Estimates for ideal, clean interfaces

surrogate r²SCAN+rVV10 predicts that P4/mmm MnPt(101) on Fm-3m Pd(100) has a work of separation of 3.97 J/m².
surrogate r²SCAN+rVV10 gives the ScGe(111) [Cmcm]/GaP(110) [F-43m] interface (remark: this method failed a lab check: work of separation) a work of separation of 1.22 J/m².
surrogate r²SCAN+rVV10 gives the ZrGe2(001) [Cmcm]/RbI(100) [Fm-3m] interface (remark: this method failed a lab check: work of separation) a work of separation of 0.4 J/m².
surrogate r²SCAN+rVV10 gives the Nb5Si3(100) [I4/mcm]/Li(100) [Im-3m] interface a work of separation of 2.12 J/m².
surrogate r²SCAN+rVV10 predicts that the LaPb3(111) [Pm-3m]/BaTe2(101) [I4/mcm] interface (remark: this method failed a lab check: work of separation) has a work of separation of 1.14 J/m².
surrogate r²SCAN+rVV10 predicts that the Ti2N(110) [P42/mnm]/RbI(100) [Fm-3m] interface (remark: this method failed a lab check: work of separation) has a work of separation of 0.62 J/m².
surrogate r²SCAN+rVV10 predicts that P4/mbm Hf3Si2(100) on R-3c AlF3(10-14) (remark: this method failed a lab check: work of separation) has a work of separation of 1.23 J/m².
surrogate r²SCAN+rVV10 predicts that the HoTl(110) [Pm-3m]/GdNbO4(010) [C2/c] interface (remark: this method failed a lab check: work of separation) has a work of separation of 1.34 J/m².
surrogate r²SCAN+rVV10 predicts that the TiAl3(001) [I4/mmm]/Ag2SO4(111) [Fddd] interface (remark: this method failed a lab check: work of separation) has a work of separation of 2.06 J/m².
surrogate r²SCAN+rVV10 predicts that the Zn(10-10) [P63/mmc]/BeO(0001)B [P63mc] interface (remark: this method failed a lab check: work of separation) has a work of separation of 0.94 J/m².
surrogate r²SCAN+rVV10 predicts that the PdAs2(111) [Pa-3]/CuAl2(110) [I4/mcm] interface has a work of separation of 2.44 J/m².
surrogate r²SCAN+rVV10 gives the Ta6S(001) [C2/c]/SrH2(100) [Pnma] interface (remark: this method failed a lab check: work of separation) a work of separation of 1.68 J/m².